Estimated by a model fitted to DFT

Formula & System & Method & Binding energy evaluated at the conduction band's bottom [eV] \\
\hline
4H-SiC & nearest-neighbour pair of the Mn-on-C substitution and P substituting for Si & estimated HSE06 & 1.53 \\